formula & space group & system & method & remark & result \\
\hline
Ca4ZrAs4 & P-1 & - & ML-r2SCAN & - & transverse sound speed 2.49 km/s \\
Zr$_{2}$Ir$_{2}$Bi & P4/mbm & - & ML-r2SCAN & - & reflectance (550 nm) 55.6 % \\
TiRhRu & F$\bar{4}$3m & - & ML-r2SCAN & - & estimated gap slope with log volume -0.09 eV \\
AgCdBiTe$_{3}$ & Cm & neutral Ag vacancy (V$_{\mathrm{Ag}}$) & ML-r2SCAN+rVV10 & - & change of the net moment by a vacancy 0.001 μB \\
MgScTiZnGaAg$_{2}$ & F$\bar{4}$3m & - & ML-r2SCAN & - & elastic constant (C44) 60.7 GPa \\
H$_{3}$FeF$_{6}$ & P2$_{1}$/c & - & ML-r2SCAN+U and HSE06 & - & refractive index 1.452 \\
Ni$_{2}$VRh & P4/mmm & - & ML-r2SCAN & - & lowest plasmon 10.7 eV \\
Ba$_{6}$Ir$_{8}$Au$_{3}$O$_{13}$ & Imm2 & - & ML-r2SCAN & - & vibrational free energy (200 K) 23.3 meV/atom \\
TiCrMn & Imma & - & ML-r2SCAN & - & highest plasma frequency 4.03 eV \\
HgCd$_{4}$Te$_{5}$ & R3m & Te interstitial (Te$_{\mathrm{i}}$), under the most favorable growth conditions for the defect & ML-r2SCAN+rVV10 with HSE06 band edges & further charges may be stable & formation energy with Fermi level at valence band top (charge -1) 2.98 eV \\
Ag$_{2}$Zn(CS$_{3}$)$_{2}$ & R$\bar{3}$ & - & ML-r2SCAN & - & mean longitudinal polar phonon 20.1 meV \\
Lu$_{3}$Cu$_{2}$Ga$_{4}$ & C2/m & - & ML-r2SCAN & - & interband ε2 (2 eV) 16.5 \\
Ti$_{2}$MnZnPt$_{2}$Ga$_{2}$ & P$\bar{4}$m2 & - & ML-r2SCAN & - & interband ε2 (0.5 eV) 26.4 \\
C18H20Cl6N2Ge2 & P-1 & - & ML-r2SCAN+rVV10 shifted to the HSE06 gap & - & refractive index at 589 nm 1.87 \\
hexagonal NbSi$_{2}$ (0001)/orthorhombic NiSi (001) interface & - & - & ML-r2SCAN+rVV10 & - & contact potential -0.46 eV \\
YAg$_{3}$In$_{2}$ & Cmmm & - & ML-r2SCAN & - & width of hyperbolic range 0.000 eV \\
Sr$_{10}$La$_{3}$S$_{3}$O$_{11}$ & I4/m & - & ML-r2SCAN & - & resistivity times mean free path 76 ×10⁻¹⁶ Ω m² \\
Rb4CuV5O15Cl & P4 & - & ML-r2SCAN & - & largest shear d 15.3 pC/N \\
KSiInCl4 & P21/m & - & ML-r2SCAN+rVV10 & - & cohesive energy with spin-orbit coupling 3.34 eV/atom \\
Cu$_{4}$MoO$_{5}$ & P4/nmm & - & ML-r2SCAN & - & density 5.57 g/cm³ \\
Ca$_{7}$Cu$_{8}$NiO$_{16}$ & Fmm2 & - & ML-r2SCAN+U & - & largest atomic moment 1.70 μB \\
BaAu$_{2}$In & P6$_{3}$/mmc & - & ML-r2SCAN & - & cohesive energy with spin-orbit coupling 3.50 eV/atom \\
zinc-blende ZnTe (110)/tetragonal ZrO$_{2}$ (001) & - & - & ML-r2SCAN+rVV10 with HSE06 band edges & - & conduction offset (film less substrate) 0.03 eV \\
Li3La2YS6 & C2/m & - & ML-r2SCAN shifted to the HSE06 gap & - & efficiency of an ideal solar cell 0.5 μm thick by direct absorption 0.8 % \\
Pb$_{2}$GaSbSe$_{5}$ & Cmc2$_{1}$ & 300 K & ML-r2SCAN+rVV10 & - & median free path (heat carriers) 7.2 nm \\
Be$_{2}$GaPN$_{4}$ & Pmn2$_{1}$ & - & ML-r2SCAN & - & largest longitudinal e 0.46 C/m² \\
ScFe2Ge2 & I4/mmm & (101) surface & ML-r2SCAN & - & tensile surface stress averaged over directions -0.11 N/m \\
SrHg$_{2}$O$_{3}$ & Immm & - & ML-r2SCAN + SOC & - & valence spin splitting coefficient α 0.0000 eV Å \\
β-Ba$_{2}$TiO$_{4}$ (010) with a cubic Sc$_{3}$InN (100) overlayer & - & - & ML-r2SCAN+rVV10 with HSE06 band edges & this method failed a lab check & hole barrier 4.49 eV \\
Ca5CuGa4 & P4/mmm & - & ML-r2SCAN & - & resistivity times mean free path 12.7 ×10⁻¹⁶ Ω m² \\
Li$_{6}$GeO$_{4}$Cl$_{2}$ & F$\bar{4}$3m & - & ML-HSE06 & - & estimated least direct gap with spin-orbit coupling 6.24 eV \\
CdNb$_{2}$O$_{6}$ & C2/m & 300 K & ML-r2SCAN & - & lattice thermal conductivity in 100 nm grains 3.61 W/(m K) \\